Neural-network predictions for possibly hypothetical materials

With ML-HSE06 with spin–orbit coupling, we obtain for Al0.375Ga0.625As/In0.875Ga0.125As0.125P0.875 on Ge(001) (remark: this method failed a lab check) an electron barrier from the first layer into the second of -0.5 eV.

With ML-HSE06 with spin–orbit coupling, we obtain for the In0.25Ga0.75As0.3125Sb0.6875/In0.375Al0.625As0.8125Sb0.1875 heterojunction, coherently strained to (001)-oriented In0.9375Al0.0625As (remark: this method failed a lab check) an electron barrier from the first layer into the second of 0.2 eV.

With ML-HSE06 with spin–orbit coupling, we obtain for the CdSe0.625S0.375/In0.3125Al0.6875As0.5625Sb0.4375 heterojunction, coherently strained to (001)-oriented In0.625Al0.375As (remark: this method failed a lab check) an electron barrier from the first layer into the second of 1.1 eV.

Calculations on the CdSe/Al0.5625Ga0.4375As0.0625Sb0.9375 heterojunction, coherently strained to (110)-oriented InAs with ML-HSE06 with spin–orbit coupling (remark: this method failed a lab check) yield an electron barrier from the first layer into the second of 1.2 eV.